Crystal, Space group, System, Theory, Remark, Result
Si/In0.375Ga0.625P on Ge(110), -, -, ML-HSE06+SOC, this method failed a lab check, band offset VBM(Si) − VBM(In₀.₃₇₅Ga₀.₆₂₅P) 0.32 eV
YTaN₂ (yttrium tantalum nitride), P2/c, -, ML-DFT-HSE06, -, estimated band gap 0.00 eV
"Sr₀.₅Pb₀.₅SnO₃/Ba₀.₅Ca₀.₅SnO₃ interface, strained to LaLuO₃ (001)", -, -, an ML model of a dielectric-dependent hybrid+SOC, this method failed a lab check, band offset VBM(Sr₀.₅Pb₀.₅SnO₃) − VBM(Ba₀.₅Ca₀.₅SnO₃) 0.93 eV
aktashite (Cu₆Hg₃As₄S₁₂), -, "nitrogen at the arsenic position (NAs), under the most favorable growth conditions for the defect", ML-r2SCAN with HSE06 band edges, further charges may be stable, defect formation energy with EF halfway between the VBM and CBM 2.85 eV
Ca-Pd-Sc-Zn compound CaPd₂Sc₄Zn, R3̄m, -, ML-DFT-r2SCAN, -, modulus of rigidity 26.4 GPa
La₃Lu₅Al₃Ni₄Ir, P4/mmm, -, ML-DFT-r2SCAN, -, bulk modulus K 72 GPa
"GaAsSb (Sb fraction 0.8125)/AlAsP (P fraction 0.0625) interface, strained to MgS (001)", -, -, ML-HSE06+SOC, this method failed a lab check, band offset VBM(GaAs₀.₁₈₇₅Sb₀.₈₁₂₅) − VBM(AlAs₀.₉₃₇₅P₀.₀₆₂₅) 1.50 eV
BL WAg₂Te₄, -, -, ML-r2SCAN+rVV10, this method failed a lab check, work of separation 0.322 J/m^2